Estimated by a model fitted to DFT

surrogate HSE06 predicts that the complex formed by a silver-on-hafnium substitution and a boron-on-hafnium substitution (Ag_Hf–B_Hf) in HfO2 (hafnium oxide) (space group Pca21) has a pair binding energy (isolated defects minus complex) for (Ag_Hf–B_Hf)[2-] formed from Ag_Hf[-] + B_Hf[-] of 1.01 eV.

estimated HSE06 predicts that Ca on Al's site next to interstitial O in α-Al2O3 (space group R-3c) has a pair binding energy (isolated defects minus complex) for EF = Ev + Eg/2 of 0.65 eV.

ML-predicted HSE06 predicts that Be on Zr's site next to La on Hf's site in HfZrO4 (space group Pc) (an ordered alloy) has a pair binding energy (isolated defects minus complex) for Fermi level at the host's own trapped hole's level of 1.29 eV.

ML-estimated HSE06 gives Cl on O's site next to Ta on In's site in bixbyite In2O3 (space group Ia-3) a pair binding energy (isolated defects minus complex) for (Cl_O–Ta_In)[3+] formed from Cl_O[+] + Ta_In[2+] of -0.98 eV.

estimated HSE06 gives O on Se's site next to interstitial Li in 2H-WSe2 (space group P63/mmc) a pair binding energy (isolated defects minus complex) for n-type limit, EF = Ec of 0.01 eV.

ML-estimated HSE06 predicts that the complex formed by a strontium-on-zirconium substitution and interstitial iron (Sr_Zr–Fe_i) in monoclinic zirconia has a pair binding energy (isolated defects minus complex) for (Sr_Zr–Fe_i)[0] formed from Sr_Zr[2-] + Fe_i[2+] of 1.24 eV.

ML-predicted HSE06 gives the complex formed by interstitial lithium and interstitial lithium (Li_i–Li_i) in C (carbon) (space group Fd-3m) a pair binding energy (isolated defects minus complex) for (Li_i–Li_i)[2+] formed from Li_i[+] + Li_i[+] of -0.52 eV.

surrogate HSE06 gives the complex formed by a beryllium-on-gallium substitution and interstitial zinc (Be_Ga–Zn_i) in InGaZnO4 (IGZO) (space group P2/m) (ordered alloy phase) a pair binding energy (isolated defects minus complex) for (Be_Ga–Zn_i)[+] formed from Be_Ga[-] + Zn_i[2+] of 1.94 eV.

ML-HSE06 predicts that the complex formed by a substitutional bismuth dopant and interstitial cobalt (Bi_Si–Co_i) in diamond cubic silicon (space group Fd-3m) has a pair binding energy (isolated defects minus complex) for (Bi_Si–Co_i)[+] formed from Bi_Si[+] + Co_i[0] of -0.03 eV.

ML-estimated HSE06 gives the complex formed by a substitutional aluminum dopant and a substitutional zinc dopant (Al_Ge–Zn_Ge) in diamond-cubic germanium (space group Fd-3m) a pair binding energy (isolated defects minus complex) for neutral pair from neutral constituents of -0.13 eV.

ML-estimated HSE06 predicts that the complex formed by a zinc-on-tin substitution and interstitial nickel (Zn_Sn–Ni_i) in tetragonal rutile tin dioxide has a pair binding energy (isolated defects minus complex) for (Zn_Sn–Ni_i)[2+] formed from Zn_Sn[0] + Ni_i[2+] of 1.95 eV.

ML-HSE06 gives the complex formed by a phosphorus-on-silicon substitution and interstitial sodium (P_Si–Na_i) in zinc-blende SiGe (ordered alloy phase) a pair binding energy (isolated defects minus complex) for neutral pair from neutral constituents of 0.18 eV.